Crystal	Space group	Case	Functional	Remark	E(+/0) - E_VBM [eV]
magnesium zirconate	R3c, no. 161	point defect Va(Zr)	ML-r²SCAN with HSE06 band edges	further charges may be stable	1.62
PZT 50/50	R3m, no. 160	point defect H(i)	ML-HSE06	further charges may be stable	3.25